{"formula": "AgFeCr4S8", "sg": "F-43m", "xc": "ML-r2SCAN+U and HSE06", "sub-bandgap reflectance": 0.261}
{"formula": "hexagonal LaF₃", "sg": "No. 176", "xc": "ML-r²SCAN", "sub-bandgap reflectance": 0.0509}